# Values estimated by a neural network (not calculations)

Formula & Symmetry & Functional & Fröhlich polaron coupling constant for holes \\
\hline
GeSb4O7 & P21/m & ML-r²SCAN+rVV10 and r²SCAN & 3 \\
KMg$_4$SbTe$_3$ & P-3m1 & ML-DFT-r2SCAN & 1.6 \\
Cd9In6Fe2Se21 & R3 & ML-r²SCAN+rVV10 and r²SCAN & 1.5 \\
MgZnBeS$_3$ & R3m & ML-r²SCAN+rVV10 and r²SCAN & 1.3 \\
NbO(PO$_4$) & Pnma & ML-DFT-r2SCAN & 5 \\
BaZnV2O7 & P21/c & ML-DFT-r2SCAN & 9 \\
SrSnWO$_6$ & P-31c & ML-DFT-r2SCAN & 7 \\
K2Zr2RuH8 & Pbam & ML-DFT-r2SCAN & 4 \\